# Values estimated by a neural network for possibly hypothetical materials (not first-principles results)

Pd(001) in contact with corundum-type Al2O3(11−20) by ML-r2SCAN+rVV10 with HSE06 band edges => Schottky barrier to the conduction band 3.82 eV
crystalline AgAuN2/a-HfO2 gate stack by ML-r2SCAN (remark: a learned potential made the glass; this method failed a lab check) => WF_eff 4.41 eV
Sr11In6O3 (space group #140), V_O^0 defect, O-rich by ML-r2SCAN => E_form 6.34 eV
NaSm2MnZr2O9 (space group #1) by ML-r2SCAN+U => bulk elastic modulus 157 GPa
non-crystalline (SiO2)0.81(La2O3)0.19 by ML-r2SCAN (remark: a learned potential made the glass) => estimated Eg (with band tails) 4.55 eV
film of HfB12(111) on YZn(110), fit 2 by ML-r2SCAN+rVV10 (remark: this method failed a lab check) => ideal work of separation 4.50 J/m^2
amorphous Hf40Co37Fe23 oxynitride with 10% N by ML-r2SCAN+rVV10 (remark: a learned potential made the glass) => Young's modulus (Y) 123 GPa
GeSb2Se6 (space group #2) by ML-r2SCAN+rVV10 => effective mass of electrons 0.51 m_0
Mg(BF4)2 (space group #126), V_F^0 defect, F-rich by ML-r2SCAN => E_form 6.52 eV
Ca5Hf2AsSeN7 (space group #140) by ML-HSE06 => estimated Eg 1.85 eV
Ac2GeAt2 (space group #166), V_At defect by ML-r2SCAN with HSE06 band edges (remark: further charges may be stable) => trap level Et − Ev (-/0) 1.11 eV
Ti6CrCu3Ir3 (space group C2) by ML-r2SCAN => bulk elastic modulus 184 GPa
NiZn on AlGaN2(0001) by ML-r2SCAN => interface energy per unit area 1.47 J/m^2
amorphous Sb45Se38Zr17 by ML-r2SCAN with HSE06's shift (remark: a learned potential made the glass; this method failed a lab check) => estimated E_Tauc 0.88 eV
Fe3Si/c-BN(001) metal-semiconductor junction by ML-r2SCAN with HSE06 band edges (remark: this method failed a lab check) => Schottky barrier to the conduction band 3.25 eV
non-crystalline (SiO2)0.883(Ta2O5)0.117 by ML-r2SCAN (remark: a learned potential made the glass) => formation energy -2.93 eV per atom